At the ML-r2SCAN and r2SCAN+rVV10 level, SrAg2SnSe2O2 in P2/m shows a highest polar longitudinal frequency of 642 cm-1.
According to ML-r2SCAN meta-GGA, SrCuSb2O5 in P-1 has a highest polar longitudinal frequency of 727 cm-1.